Task: estimate the ML-r2SCAN+rVV10 result for amorphous B-Ge-Sb (30 at.% Ge and 14 at.% Sb, balance B) (remark: a learned potential made the glass).
Answer: formation energy 0.23 eV/atom

Q: What does ML-HSE06 + spin-orbit coupling give for GaAs/Zn0.6875Mg0.3125Se on GaAs(001) (remark: this method failed a lab check)?
A: The electron barrier from the first layer into the second is 0.14 eV.